Zr₆Ni₁₆Al₇ in Fm3̄m | ML-r2SCAN | electrical resistivity times electron MFP 20.1 ×10⁻¹⁶ Ω m²
BaSi(PO₄)₂ in R3̄ | ML-r2SCAN+U | K 65 GPa